Machine-learning estimates, not calculations

α-GaN, Li–Sb complex (Li_{i}–Sb_{Ga}) by ML-HSE06 -> E_bind (isolated defects minus complex) for neutral pair from neutral constituents -0.21 eV
rutile SnO2 (P42/mnm), Ge on Sn's site next to Ti on Sn's site by ML-HSE06 -> E_bind (isolated defects minus complex) for (Ge_{Sn}–Ti_{Sn})²⁺ from Ge_{Sn}⁺ + Ti_{Sn}⁺ -0.06 eV
monoclinic HfO2 (P21/c), Be on Hf's site next to Si on O's site by ML-estimated HSE06 (remark: shallow levels aren't counted) -> E(3-/4-) - E_VBM 4.29 eV
hafnium zirconium oxide HfZrO4 (No. 7), Y–In complex (Y_{Zr}–In_{Hf}), an ordered alloy by ML-estimated HSE06 -> E_bind (isolated defects minus complex) for (In_{Hf}–Y_{Zr})⁰ from In_{Hf}⁰ + Y_{Zr}⁰ 0.8 eV
C (Fd-3m), F on C's site next to S on C's site by ML-predicted HSE06 -> E_bind (isolated defects minus complex) for neutral pair from neutral constituents 6.99 eV
2H-WS2, N–Si complex (N_{i}–Si_{S}) by ML-estimated HSE06 (remark: shallow levels aren't counted) -> E_CBM - E(+/0) 0.99 eV
wurtzite AlN, Si–Sc complex (Si_{N}–Sc_{Al}) by ML-HSE06 (remark: shallow levels aren't counted) -> E(+/0) - E_VBM 2.18 eV
bixbyite In2O3, H–Be complex (H_{i}–Be_{In}) by estimated HSE06 (remark: shallow levels aren't counted) -> E(+/0) - E_VBM 0.69 eV
alpha-SnO, S–Lu complex (S_{O}–Lu_{Sn}) by ML-estimated HSE06 (remark: shallow levels aren't counted) -> E(0/-) - E_VBM 0.28 eV
alpha-quartz SiO2, Zn–Hf complex (Zn_{Si}–Hf_{Si}) by ML-estimated HSE06 (remark: shallow levels aren't counted) -> E(-/2-) - E_VBM 3.13 eV
θ-Al2O3 (No. 12), F–Mg complex (F_{i}–Mg_{Al}) by ML-HSE06 -> E_bind (isolated defects minus complex) for (Mg_{Al}–F_{i})⁻ from Mg_{Al}⁻ + F_{i}⁰ 0.52 eV
CaF2 (Fm-3m), vanadium migration by the interstitial mechanism, fluorite-type, charge +2 by ML-r²SCAN -> migration barrier 2.06 eV